Machine-learning estimates, not calculations

| Formula | Symmetry | Case | Theory | Remark | Result |
|---|---|---|---|---|---|
| β-Si3N4 | - | silicon vacancy beside a B_Si substitution | ML-HSE06 | shallow levels aren't counted | transition level above valence band (-1/-2) 1.78 eV |
| Si2N2O | Cmc21 | P on Si's site next to interstitial vanadium (V, which isn't a vacancy) | ML-predicted HSE | shallow levels aren't counted | ε(3+/2+) − E_v 1.52 eV |
| cubic In2O3 | - | nearest-neighbor pair of a Na_i interstitial and Li at an In site | ML-HSE06 | shallow levels aren't counted | energy of the +1/0 transition above the valence band top 0.64 eV |
| theta-Al2O3 | - | vacancy on the Al sublattice paired with P at a site normally held by Al at nearest-neighbour distance | estimated HSE06 | shallow levels aren't counted | distance of the +1/0 level below the conduction band 5.71 eV |
| Nb | Im-3m | Pd_Nb + V_Nb complex, bcc | ML-estimated r2SCAN | - | rate-limiting migration barrier 1.21 eV |
| hexagonal La2O3 | - | complex of Ta on the La site and Te in place of one O atom | ML-estimated HSE06 | - | stabilization energy of the pair in Ta_La(-2) + Te_O(0) → Ta_La–Te_O(-2) 1.33 eV |
| wurtzite GaN | P63mc | Br_N-Ge_Ga complex | surrogate HSE06 | - | binding energy (positive if they attract) (Fermi level at the valence band's top) -1.26 eV |
| m-ZrO2 | - | W substituting for Zr next to substitutional Ta on the Zr site | ML-HSE06 | shallow levels aren't counted | 0/-1 charge-state transition energy above the VBM 4.77 eV |
| cubic Y2O3 | Ia-3 | vacant O site immediately neighbouring one P atom in place of a host Y atom | estimated HSE06 | shallow levels aren't counted | +1/0 level, VBM-referenced 4.1 eV |
| C | Fd-3m | interstitial Cu in the first coordination shell of interstitial C | estimated HSE06 | shallow levels aren't counted | transition level above valence band (0/-1) 3.49 eV |
| bulk 2H-WSe2 | - | extra C atom between lattice sites paired with Nb substituting for W at nearest-neighbour distance | estimated HSE06 | - | energy released by the reaction Nb_W(-1) + C_i(+1) → Nb_W–C_i(0) 0.64 eV |
| 2H-MoS2 | P63/mmc | La_Mo substitutional defect and Cr at an interstitial site on neighbouring sites | surrogate HSE06 | - | pair binding energy (La_Mo(-1) + Cr_i(+2) → La_Mo–Cr_i(+1)) 1.09 eV |
| beta-Ga2O3 | - | In atom occupying a Ga site next to Zn in place of one Ga atom | estimated HSE06 | - | binding energy of the -1 complex 0.02 eV |
| w-AlN | - | As_Al-Si_Al complex | ML-HSE06 | shallow levels aren't counted | ε(-1/-2) referenced to the valence band edge 5.55 eV |
| α-quartz SiO2 | P3221 | Hf in place of one Si atom beside Br replacing an O atom | ML-HSE06 | shallow levels aren't counted | +1/-1 level below the conduction band minimum 2.26 eV |
| bixbyite Sc2O3 | - | complex of the C-on-O substitution and S on the O sublattice at nearest-neighbour separation | ML-predicted HSE06 | - | defect-pair binding energy for C_O(+1) + S_O(0) → C_O–S_O(+1) 1.47 eV |
| silicon | - | nearest-neighbor pair of a Co interstitial and Te in place of one Si atom | surrogate HSE06 | - | complex binding energy, Te_Si(+1) + Co_i(+1) → Te_Si–Co_i(+2) -0.22 eV |
| anatase (TiO2) | - | Nb_Ti-Fe_i pair | ML-HSE06 | - | binding energy associated with Nb_Ti(+1) + Fe_i(+1) → Nb_Ti–Fe_i(+2) -0.16 eV |
| 4H-SiC | - | Ge_Si substitutional defect adjacent to the H interstitial | estimated HSE06 | - | binding energy (positive if they attract) (Ge_Si(0) + H_i(+1) → Ge_Si–H_i(+1)) 0.14 eV |
| wurtzite BeO | - | strontium substituting for beryllium next to tellurium in place of one oxygen atom | estimated HSE06 | - | binding energy (attraction positive) for Sr_Be(0) + Te_O(0) → Sr_Be–Te_O(0) 0.91 eV |
| monoclinic HfO2 | - | interstitial Na atom and Ba substituting for Hf on neighbouring sites | estimated HSE06 | - | binding energy in the neutral charge state 4.42 eV |
| rhombohedral LaAlO3 | - | nearest-neighbor pair of titanium replacing an aluminum atom and gallium substituting for aluminum | ML-predicted HSE06 | shallow levels aren't counted | transition level above valence band (+1/0) 4.06 eV |
| HfZrO4 | Pc | one Si atom in place of a host Hf atom paired with Sc occupying one Zr site at nearest-neighbour distance, an ordered alloy | estimated HSE06 | shallow levels aren't counted | 0/-1 ionization level above the VBM 1.14 eV |
| zinc-blende ZnS | - | one Ca atom in place of a host Zn atom adjacent to a single Zn vacancy | ML-HSE06 | shallow levels aren't counted | thermodynamic charge transition level (+1/0) from the valence band 0.17 eV |